Surrogate-model predictions

Within surrogate HSE06, Fe substituting for Al directly beside the N_i defect in wurtzite AlN is found to have a binding energy (Fermi level at the valence band's top) of 0.11 eV.
Within estimated HSE06, substitutional Si on the Hf sublattice beside Sc substituting for Hf in monoclinic HfO2 (P21/c) is found to have a binding energy of the -2 complex of 0.07 eV.
A nearest-neighbor pair of a sodium interstitial and a Sb_Sn substitution in cassiterite (SnO2) was studied in ML-predicted HSE06, where its binding energy (positive if they attract) (Sb_Sn(+1) + Na_i(+1) → Sb_Sn–Na_i(+2)) equals -0.36 eV.
Within estimated HSE06, the Cl_i defect paired with the Hf_Ga substitutional defect at nearest-neighbour distance in β-Ga2O3 is found to have an energy released by the reaction Hf_Ga(+1) + Cl_i(0) → Hf_Ga–Cl_i(+1) of 0.25 eV.